Formula; Symmetry; System; Functional; Remark; Result
PtOsNiIn3Ca3; Pm-3m; -; ML-DFT (r2SCAN); -; estimated Eg 0.00 eV
cubic KCl(110)/monoclinic As2Te3(201) junction, fit 2; -; -; ML-r²SCAN+rVV10; this method failed a lab check; work of separation W_sep 0.20 J/m²
Al0.0625Ga0.9375As0.5625Sb0.4375/In0.75Al0.25As0.625P0.375 on InP(001); -; -; ML-HSE06 + SOC; this method failed a lab check; conduction band offset of In0.75Al0.25As0.625P0.375 with respect to Al0.0625Ga0.9375As0.5625Sb0.4375 -0.13 eV
strontium titanium chromium carbide (SrTiCr2C5); Pmmm; (111)-oriented surface; ML-DFT-PBEsol; -; work function 3.31 eV
strontium lanthanum copper nitride (SrLaCuN2); P-3m1; -; ML-DFT (r2SCAN); -; ε_elec from r2SCAN 8.3
PdCoO2(01−12)–CuZn(110) interface; -; -; ML-r²SCAN+rVV10; this method failed a lab check; work of separation W_sep 1.99 J/m²
zirconium germanide (ZrGe2); Cmcm; (010)-oriented surface; ML-DFT (r2SCAN); -; specific surface energy 1.35 J/m²
yttrium germanide (Y5Ge3); P63/mcm; interstitial Y (Y_i) diffusion, path: the easiest; ML-r²SCAN on a learned potential's paths; -; migration energy ΔEm 0.70 eV